Surrogate-model predictions

[ML-HSE06] monoclinic ZrO2 (P21/c), Sb_Zr-V_O pair (remark: shallow levels aren't counted): 0/-1 level below the conduction band minimum = 1 eV